About these data: all values are estimated by a machine-learned model of the named method and are neither calculated nor measured. Some random noise has been added.

Evaluating the relaxed interfacial work of separation for the Co(0001)/rutile-structured TiO₂(100) stack with O at a dose of 8.6e14 cm^-2 between the layers (remark: this method failed a lab check: a work of adhesion's change between two substrates) with estimated r2SCAN+rVV10 gives about 0.33 J/m2.
Note that the estimated r2SCAN+rVV10 interfacial work of separation for Cu(001) deposited over 4.5 atoms/nm² of S on V₂C(111) (remark: this method has passed no lab check, and failed one on pairs that react) is 1.4 J/m2.
If you need the binding energy Eb for neutral pair from neutral constituents (positive = bound) for interstitial Au next to interstitial Zn in zinc-blende SiGe (F-43m, an ordered alloy), estimated HSE06 gives about 1.23 eV.
For Te substituting for O next to Nb substituting for Sc in cubic Sc2O3, the estimated HSE06 binding energy of the complex (isolated defects minus complex) for neutral pair from neutral constituents is about -0.3 eV.
When Sb(0001) bonded to W₂B(101) with F at a coverage of 2.00 ML in between (remark: not checked against measurements) is treated with estimated r2SCAN, the work of separation is 0.07 J/m2.
Turning to a layer of Li(110) on a substrate of AlN(112̄0) with 9.4e14 atoms/cm² of F sandwiched between them (remark: this method failed its lab check), the estimated r2SCAN+rVV10 interfacial work of separation amounts to 2.2 J/m2.
Within estimated r2SCAN+rVV10, the relaxed work of separation (impurity left on the energetically preferred surface) for NbB(111) coated with Zn(0001), with an amount of F equivalent to 3/4 ML at the boundary (remark: this method has passed no lab check, and failed one on pairs that react) comes to 0.60 J/m2.
Checked the estimated HSE06 binding energy (positive if they attract) (between neutral defects) for the vacancy–Co complex (V_Zn–Co_Zn) in zinc-blende ZnS and got 3.1 eV.
This section concerns an interface between NbSi₂ (CrSi2 type) and SiGe(110) containing Al on the Si sublattice (remark: an idealized interface), whose best-site segregation energy (interface minus semiconductor interior) in estimated r2SCAN is -1.09 eV.
The estimated r2SCAN prediction for the impurity-modified work of separation of Sb(0001) bonded to Si-terminated W₅Si₃(110) with 11.2 B atoms per square nanometre in between (remark: not checked against measurements) is 0.05 J/m2.
For a system consisting of a layer of Cu(111) on a substrate of Hf-terminated HfB₂(0001) with Mn impurities at 1.0e15 cm⁻² sandwiched between them (remark: not checked against measurements), the estimated r2SCAN work of separation (relaxed separated slabs minus the joined interface, per unit area, with the impurity on its preferred side) is about 3.4 J/m2.
[estimated HSE06] The complex binding energy (positive = bound) for neutral defects for a pair made of vanadium at an interstitial site and a Sn vacancy defect in α-SnO (P4/nmm) is about 2.8 eV.
Next is one N atom in an interstitial position at the boundary between Si(111) and a film of Mo₃Si (remark: an idealized interface), where estimated r2SCAN puts the bulk-to-interface segregation energy at about 0.3 eV.
Going by estimated HSE06, the pairing energy for neutral defects (energy cost of separating the pair) for a complex of substitutional Ni and substitutional Na in diamond-cubic Ge (Fd-3m, No. 227) should be 1.6 eV.
The table lists the estimated HSE06 association energy for neutral pair from neutral constituents (positive = bound) for V_N-Mo_i in wurtzite AlN as about 4.03 eV.
For interstitial H in the interfacial region of ZrH/Si(110) (remark: an idealized interface), we find the estimated r2SCAN dopant segregation energy to be about -1.2 eV.
[estimated r2SCAN] The dopant segregation energy for B substituting for Si located at the Si(001)/amorphous SiO₂ boundary (remark: an idealized interface; a learned potential made the glass) is -0.78 eV.
For Te at the As position adjacent to interstitial Al (Te_As–Al_i) in cubic boron arsenide, the estimated HSE06 binding energy (neutral pair from neutral constituents, > 0 is attractive) is about 0.12 eV.
